However they are worded, all statements below give machine-learned estimates of the named method's results, not calculations or measurements. Some random noise has been added.

In this work, the dopant segregation energy for the NbSi2 (CrSi2 type)/Ge(110) interface with a single N interstitial (remark: an idealized interface) at the ML-r2SCAN level is -2.45 eV.
For In on a host lattice site next to the Au-on-Ge substitution in Ge (Fd-3m) (remark: all defects neutral), the ML-HSE06 defect-defect binding energy is 0.3 eV.
With ML-HSE06, the binding energy for substitutional C on the S site with an interstitial W atom as its nearest neighbour in MoS2 (P63/mmc) (remark: all defects neutral) is 3.55 eV.
Question: For an overlayer of RuAl(110) on YF3(001) (β-YF3 structure) with 8.0e14 atoms/cm² of P at the buried interface (remark: this method failed a lab check: a work of adhesion's change between two substrates), what is the interfacial work of separation (both surfaces relaxed, impurity retained by the one that binds it more strongly) in ML-r2SCAN+rVV10? Answer: 0.4 J/m².
When a single Au interstitial at the interface of Si(110) with an overlayer of Er (remark: an idealized interface) is treated with ML-r2SCAN, the segregation energy per dopant atom is -3.5 eV.
